# ML estimates for possibly hypothetical materials (not calculations)

* Ba2SCl2 in P-3m1: ML-r2SCAN shear modulus 13.0 GPa
* Sr6Zn8Ga4Cu18Au in P42/m: ML-vdW-DF3-opt2 predicted band gap 0.00 eV
* Zn(0001) on In2O3(110) (bixbyite structure): ML-r²SCAN+rVV10 (remark: this method failed a lab check) work of separation 1.19 J/m²
* ZnCoGeO4 in P4122: ML-r²SCAN+U and HSE06 static permittivity 9.7
* Zn4TeSe2S in P-1: ML-HSE06 electronic permittivity 6.26
* Si(110)–Er5Si3 interface, with Ba segregation: ML-r2SCAN interface energy 0.48 J/m²
* HfSiO4 with a largely disordered Tc3Sr overlayer: ML-r2SCAN (remark: a learned potential made the glass) unrelaxed work of separation 2.73 J/m²
* Cu2SnO4 in P4122, Sb_Sn center, in the growth that favours it most: ML-r²SCAN with HSE06 band edges (remark: further charges may be stable) formation energy with Fermi level in mid gap -0.22 eV